# A fitted model's guesses for possibly hypothetical materials

* trigonal Cu₂BaGeSe₄ [P3₁21, no. 152], substitutional bromine on the selenium site (BrSe): ML-DD-RSH-CAM (remark: further charges may be stable) (0/-1) thermodynamic transition level above the valence band edge 1.65 eV
* Ge/Al0.25Ga0.75As on AlP(110): ML-HSE06 + SOC (remark: this method failed a lab check) valence band offset E_v(Ge) − E_v(Al₀.₂₅Ga₀.₇₅As) 0.81 eV
* In₂AsP(001)–RhBi₂ interface: ML-r²SCAN with HSE06 band edges (remark: this method failed a lab check) Φ_Bn 0.04 eV
* monoclinic calcium selenate (CaSeO₄) [P2/c, no. 13]: ML-r²SCAN (remark: without LO-TO splitting) highest phonon wavenumber at q = 0 (without LO–TO splitting) 861 cm^-1
* triclinic CrZnCaLi₂N₃ [P1̄, no. 2]: ML-r²SCAN valence-band hole effective mass 3.3 m₀
* amorphous Zr35As31Te28Se6: ML-r²SCAN+rVV10 (remark: a learned potential made the glass) energy of formation ΔE_f -0.69 eV per atom
* NdSb(100) [Fm3̄m]/SrZrO₃(100) [Pm3̄m] junction: ML-r²SCAN+rVV10 (remark: this method failed a lab check) work per unit area to separate the interface into two free surfaces 1.12 J m-2
* K3BO3 [P21/c], Si on B's site: ML-HSE (remark: further charges may be stable) (+1/0) thermodynamic transition level above the valence band edge 2.51 eV
* monolayer WS2 on Ag(111): ML-r²SCAN+rVV10 with HSE06 band edges (remark: this method failed a lab check) Φ_Bn 0.42 eV
* triclinic BaAs₈O₂₁ [P1̄, no. 2]: ML-r²SCAN+U compression modulus 100 GPa
* AlₓGa₁₋ₓSb (x = 0.5625)/In₀.₁₂₅Ga₀.₈₇₅As₀.₅Sb₀.₅ (substrate: GaAs(001)): ML-HSE06 + SOC (remark: this method failed a lab check) valence band offset E_v(Al₀.₅₆₂₅Ga₀.₄₃₇₅Sb) − E_v(In₀.₁₂₅Ga₀.₈₇₅As₀.₅Sb₀.₅) 0.21 eV
* monoclinic Ca₂₄Co₇AuO₃₂ (calcium cobalt gold oxide) [C2/m, no. 12], (111̄) surface: ML-r²SCAN surface energy σ 0.81 J m-2
* cubic Rb₄NaMg₃F₁₂ (rubidium sodium magnesium fluoride) [Im3̄m, no. 229]: ML-r²SCAN heat of formation -3.26 eV per atom
* non-crystalline (Al₂O₃)₀.₃₄₂(ZnO)₀.₆₅₈: ML-r²SCAN with HSE06's shift (remark: a learned potential made the glass; this method failed a lab check) predicted optical band gap E_g from the Tauc plot 3.56 eV
* B6AsP5 [P3m1], interstitial H: an ML model of the study of a defect (r²SCAN, against HSE06's band edges) (remark: further charges may be stable) defect formation energy E_f (E_F at midgap, most favorable chemical potentials) 3.20 eV
* tetragonal tin (Sn) [I4₁/amd, no. 141], Fe as a dilute alloying solute: ML-r²SCAN solution energy E_sol (elemental solute reference) 1.41 eV